Within ML-r²SCAN, a neutral Na monovacancy (V_Na) in NaAuHfO3 (space group #14) (Na-rich) is found to have a change of net moment of 1.00 μB.